At the ML-r2SCAN level, rhombohedral Hf₃Be₂C₄ (No. 166) shows a shear modulus G of 206 GPa.
According to ML-r²SCAN+rVV10, C10H14Cl2CoP2O2 (P-1) has a shear modulus G of 5.7 GPa.
At the ML-r2SCAN level, triclinic ordered MgTe₀.₂Se₀.₆S₀.₂ (No. 1) shows a shear modulus G of 17.8 GPa.
At the ML-r²SCAN+rVV10 level, orthorhombic KRb₂HgBiO (No. 63) shows a shear modulus G of 9.8 GPa.